Surrogate-model predictions

* HfO2 [Pca21, orthorhombic], Hf-site Na complexed with an O vacancy: ML-DFT-HSE06 (remark: shallow levels aren't counted) transition level below conduction band (+2/+1) 5.48 eV
* w-AlN, Al-site La complexed with Al-site Si: estimated DFT-HSE06 (remark: shallow levels aren't counted) transition level above valence band (+1/0) 5.33 eV
* 4H-SiC [P63mc, hexagonal], Si-site Ga complexed with Si-site Se: ML-DFT-HSE06 binding energy (positive if they attract) (Ga_Si(-1) + Se_Si(+2) → Ga_Si–Se_Si(+1)) 0.98 eV
* diamond cubic Si, substitutional Sb atom complexed with vanadium at an interstitial site: surrogate DFT-HSE06 (remark: shallow levels aren't counted) transition level above valence band (+2/+1) 0.63 eV
* monoclinic ZrO2, Zr-site Cu complexed with a Zr vacancy: ML-estimated DFT-HSE06 binding energy (positive if they attract) (Cu_Zr(0) + v_Zr(0) → Cu_Zr–v_Zr(0)) 1.09 eV
* B1 MgO, Mg-site B complexed with Cu at an interstitial site: surrogate DFT-HSE06 (remark: shallow levels aren't counted) transition level below conduction band (+4/+3) 6.35 eV
* InGaZnO4 [P2/m], interstitial H next to interstitial Mn, an ordered alloy: ML-DFT-HSE06 (remark: shallow levels aren't counted) transition level above valence band (+3/+2) 1.72 eV
* beta-Ga2O3 [C2/m, monoclinic], Ga-site Ge complexed with Ni at an interstitial site: ML-DFT-HSE06 (remark: shallow levels aren't counted) transition level above valence band (+2/+1) 2.77 eV
* cubic diamond (C), substitutional Cl atom complexed with a C vacancy: ML-DFT-HSE06 (remark: shallow levels aren't counted) transition level above valence band (-1/-2) 5.24 eV
* wurtzite GaN, Ga-vacancy-assisted migration of Ga-site Fe, 2+ charge state: ML-DFT-r2SCAN migration barrier 2.73 eV
* theta-Al2O3, Al-site Ca complexed with Al-site Sr: ML-DFT-HSE06 (remark: shallow levels aren't counted) transition level above valence band (+2/+1) 0.28 eV
* cubic In2O3, O-site Cl complexed with In-site Cu: ML-DFT-HSE06 (remark: shallow levels aren't counted) transition level above valence band (0/-1) 1.37 eV
* rutile GeO2 [P42/mnm], Ga on Ge's site next to Y on Ge's site: estimated DFT-HSE06 binding energy (positive if they attract) (Ga_Ge(0) + Y_Ge(+1) → Ga_Ge–Y_Ge(+1)) 0.76 eV
* wurtzite ZnO, Zn-site B complexed with Zn-site Cu: ML-predicted DFT-HSE06 binding energy (positive if they attract) (B_Zn(+1) + Cu_Zn(0) → B_Zn–Cu_Zn(+1)) 0.23 eV
* quartz (SiO2) [P3221, trigonal], K at an interstitial site complexed with K at an interstitial site: ML-estimated DFT-HSE06 binding energy (positive if they attract) (K_i(-1) + K_i(+1) → K_i–K_i(0)) 2.11 eV
* ordered zinc-blende Si0.5Ge0.5, diffusion of interstitial Co, 1+ charge state: surrogate DFT-r2SCAN migration barrier 0.56 eV
* zinc-blende ZnSe, Zn-vacancy-assisted migration of Zn-site Si, 2- charge state: ML-estimated DFT-HSE06 migration barrier 1.75 eV
* Ge [Fd-3m], Pd migration by the vacancy mechanism, diamond-cubic, on Ge's site, paired with a vacancy of Ge, charge 0: surrogate DFT-r2SCAN migration barrier 0.85 eV
* ordered Hf0.5Zr0.5O2 [Pc, monoclinic], Zr-site Ba complexed with a Hf vacancy, compositionally ordered alloy: ML-predicted DFT-HSE06 binding energy (positive if they attract) (Fermi level at mid-gap) -0.32 eV